Values estimated by a neural network (not first-principles results)

Q: What does ML-r2SCAN+rVV10 give for the interface between Re(0001) and B-terminated VB2(0001) (aluminium diboride structure)?
A: The equilibrium interfacial distance d0 is 1.84 angstrom.